Estimated by a model fitted to DFT

According to ML-predicted hybrid DFT (HSE06), the As_Ga-Ta_Ga associate in β-Ga2O3 has a binding energy (positive if they attract) (between neutral defects) of 0.3 eV.
At the ML-estimated DFT (r2SCAN) level, migration of the P_Y–V_Y pair in rhombohedral YOF (R-3m, #166) (singly negative) shows a migration barrier of 3.25 eV.
According to estimated hybrid DFT (HSE06), the Na_La-O_i associate in hexagonal La2O3 (P-3m1, #164) (remark: shallow levels aren't counted) has a transition level above valence band (+1/0) of 0.75 eV.
At the ML-predicted hybrid DFT (HSE06) level, Ge on Be's site next to Re on Be's site in wurtzite BeO (P63mc) (remark: shallow levels aren't counted) shows a transition level above valence band (+3/+1) of 4.06 eV.
At the surrogate hybrid DFT (HSE06) level, the Ba_Si-Mg_Si associate in 4H-SiC (P6_3mc, #186) (remark: shallow levels aren't counted) shows a transition level above valence band (0/-1) of 1.16 eV.
According to surrogate hybrid DFT (HSE06), the Ni_Al-Ni_i associate in alpha-Al2O3 (R-3c, #167) has a binding energy (positive if they attract) (Ni_Al(-1) + Ni_i(0) → Ni_Al–Ni_i(-1)) of 0.93 eV.
At the surrogate hybrid DFT (HSE06) level, Nb on Ga's site next to interstitial Li in wurtzite GaN (P63mc) shows a binding energy (positive if they attract) (Nb_Ga(+2) + Li_i(+1) → Nb_Ga–Li_i(+3)) of -0.79 eV.
At the surrogate hybrid DFT (HSE06) level, the F_O-Si_Hf associate in HfSiO4 (I4_1/amd, #141) shows a binding energy (positive if they attract) (Fermi level at the valence band's top) of -0.07 eV.